According to ML-r2SCAN, Fe0.69Ir0.21Si0.05P0.05 glass (remark: a learned potential made the glass) has a mean coordination of 12.3.

At the ML-r2SCAN level, amorphous Co57N16Ti20B7 (remark: a learned potential made the glass) shows a mean coordination of 11.2.

At the ML-r2SCAN level, Fe0.9B0.06Ir0.04 glass (remark: a learned potential made the glass) shows a mean coordination of 12.5.

According to ML-r2SCAN, Fe0.61P0.33Ga0.06 glass (remark: a learned potential made the glass) has a mean coordination of 11.0.

According to ML-r2SCAN, Ni0.73Al0.15W0.12 glass (remark: a learned potential made the glass) has a mean coordination of 12.3.

At the ML-r2SCAN+rVV10 level, Te0.6Se0.21In0.19 glass (remark: a learned potential made the glass) shows a mean coordination of 2.9.

According to ML-r2SCAN, La0.62B0.2Al0.18 glass (remark: a learned potential made the glass) has a mean coordination of 10.9.

According to ML-r2SCAN, amorphous Mo64Si36 (remark: a learned potential made the glass) has a mean coordination of 12.3.

At the ML-r2SCAN+rVV10 level, P0.43N0.39C0.12H0.06 glass (mass density 2.424 g cm⁻³) (remark: a learned potential made the glass; the potential biases the coordination) shows a mean coordination of 3.3.

At the ML-r2SCAN+rVV10 level, Se0.47Ge0.28Al0.25 glass (remark: a learned potential made the glass) shows a mean coordination of 3.5.

According to ML-r2SCAN+rVV10, amorphous Ge21Sb5Te65Ni9 (remark: a learned potential made the glass) has a mean coordination of 3.0.

At the ML-r2SCAN+rVV10 level, Ni0.51N0.39H0.1 glass (mass density 2.889 g cm⁻³) (remark: a learned potential made the glass; the potential biases the coordination) shows a mean coordination of 5.0.

At the ML-r2SCAN+rVV10 level, CH glass (atomic ratio C:H = 78:22, mass density 1.898 g cm⁻³) (remark: a learned potential made the glass; the potential biases the coordination) shows a mean coordination of 3.1.

According to ML-r2SCAN+rVV10, In0.56Sb0.29As0.08Ge0.07 glass (remark: a learned potential made the glass) has a mean coordination of 4.8.

At the ML-r2SCAN+rVV10 level, Se0.35Ge0.31Ga0.2B0.14 glass (remark: a learned potential made the glass) shows a mean coordination of 3.6.

At the ML-r2SCAN+rVV10 level, Se0.55Ge0.24In0.14As0.07 glass (remark: a learned potential made the glass) shows a mean coordination of 3.1.

According to ML-r2SCAN+rVV10, Se0.46Ag0.41Te0.07Ge0.06 glass (remark: a learned potential made the glass) has a mean coordination of 4.7.

According to ML-r2SCAN+rVV10, Se0.44S0.24Ge0.16Te0.16 glass (remark: a learned potential made the glass) has a mean coordination of 2.3.

At the ML-r2SCAN level, Ti0.58Si0.24Al0.18 glass (remark: a learned potential made the glass) shows a mean coordination of 12.0.

At the ML-r2SCAN level, Zr0.69B0.31 glass (remark: a learned potential made the glass) shows a mean coordination of 11.4.

At the ML-r2SCAN level, Fe0.6B0.21Zr0.19 glass (remark: a learned potential made the glass) shows a mean coordination of 11.9.

According to ML-r2SCAN+rVV10, Se0.38P0.31S0.31 glass (remark: a learned potential made the glass) has a mean coordination of 2.4.

According to ML-r2SCAN, Au0.6Ta0.36Ti0.04 glass (remark: a learned potential made the glass) has a mean coordination of 11.7.

According to ML-r2SCAN, amorphous Ca47Mg13Zr30Ni10 (remark: a learned potential made the glass) has a mean coordination of 12.2.